Estimates, from a fitted model

For each compound: ML-estimated room-temperature thermal conductivity [W/mK]; ML-estimated elastic modulus [GPa]; ML-estimated Debye temperature [kelvins]; ML-estimated volume per atom [Å³]; ML-estimated formation enthalpy [eV atom⁻¹]
cubic Mg2 Mo3 O12 Rb2 (#198) | 1.76 52 301 16.87 -2.34
Li3AlAs2 | 5.7 87 424 17.77 -0.78
Bi12 Fe4 La1 | 1.60 71 171 25.7 -0.05
Cs0.55Tl0.45Pb2Br5 | 0.255 20.0 112 32.9 -1.13
Ge3 P4 Ru1 | 9.5 176 459 17.83 -0.31
Ge2 Mn3 Nd2 Te11 | 0.76 49.5 186 28.9 -0.71
monoclinic Mn1 S3 Ta1 (#12) | 4.16 93 257 18.23 -1.16
Co1 H4 Li2 O10 S2 | 2.17 59 454 9.74 -1.59